Surrogate-model predictions for known or invented materials (not simulated directly):

CuHg2GaS4 in No. 82, Si incorporated on the Ga sublattice (Si_Ga)
functional: ML-HSE06 hybrid DFT
remark: further charges may be stable
(0/1+) level relative to the valence band maximum: 0.94 eV

Ag3HS2 in No. 166
functional: ML-HSE06 hybrid DFT
ε_inf: 5.39

F-43m CdS(100)/P4/nmm BiOI(001) heterojunction
functional: ML-r²SCAN+rVV10 with HSE06 band edges
valence band offset of CdS with respect to BiOI: 1.20 eV

amorphous Ti85Fe15 oxide
functional: ML-r²SCAN+rVV10
remark: a learned potential made the glass
modulus of elasticity: 119 GPa

Gd2Ni(SO4)2(IrO3)2 in P-1
functional: ML-r²SCAN+U
enthalpy of formation: -1.95 eV atom⁻¹

Cu2WO4 in No. 2, Al incorporated on the Cu sublattice (Al_Cu), under the most favorable growth conditions for the defect
functional: ML-r²SCAN with HSE06 band edges
remark: further charges may be stable
formation energy ΔEf with the Fermi level at the center of the bandgap: 3.14 eV

wurtzite-derived Zn3MoN4
functional: ML-HSE06 hybrid DFT
ε_inf: 6.40

Ag3IrC2 in P-4m2
functional: ML-r2SCAN meta-GGA
predicted band gap Eg: 0.00 eV

Sc2Co3Zn in No. 166
functional: ML-r2SCAN meta-GGA
ωp: 3.87 eV

Hf13V2RuC9N7 in No. 123
functional: ML-r2SCAN meta-GGA
enthalpy of formation: -1.36 eV atom⁻¹

Cd3Ge3B6P7 (10-10) surface in No. 176
functional: ML-r2SCAN meta-GGA
specific surface energy: 1.10 J/m2

Ti3In on amorphous ZrO2
functional: ML-r2SCAN meta-GGA
remark: a learned potential made the glass; this method failed a lab check
metal gate effective work function: 3.77 eV

YMg2Pd5 in No. 139
functional: ML-r2SCAN meta-GGA
ρ(300 K): 8.5 micro-ohm cm

VO2 (101) surface in No. 136
functional: ML-r2SCAN meta-GGA
work function φ: 5.36 eV

SrAl4S7 in No. 31
functional: ML-HSE06 hybrid DFT
predicted band gap Eg: 4.38 eV

amorphous ZrO2 with a Fe3Mo metal gate, interfacial oxygen 4.5 nm⁻²
functional: ML-r2SCAN meta-GGA
remark: a learned potential made the glass; this method failed a lab check
metal gate effective work function: 4.49 eV

C5H5AgN2O2 in Fmm2
functional: ML-r²SCAN+rVV10
G: 9.2 GPa

Gd2TeO5 in No. 62, neutral Te vacancy (V_Te), Te-rich
functional: ML-r2SCAN meta-GGA
E_f: 4.46 eV

amorphous Co66B21Ni13 alloy
functional: ML-r2SCAN meta-GGA
remark: a learned potential made the glass
energy of formation ΔEf: 0.03 eV atom⁻¹

crystalline V3NbC4 on amorphous Al2O3
functional: ML-r2SCAN meta-GGA
remark: a learned potential made the glass
unrelaxed work of separation: 0.90 J/m2

junction between Si1−xGex (x = 0.90625) and MgS on a (001) InP substrate
functional: ML-HSE06+SOC
remark: this method failed a lab check
conduction band offset of MgS with respect to Si0.09375Ge0.90625: 0.79 eV

Pt4In3 in No. 12
functional: ML-r2SCAN meta-GGA
G: 43.4 GPa

BaTiF6 in No. 13
functional: ML-HSE06 hybrid DFT
predicted band gap Eg: 6.75 eV

Ca(111)–CoSi(001) interface
functional: ML-r²SCAN+rVV10
remark: this method failed a lab check
ideal work of separation: 2.45 J/m2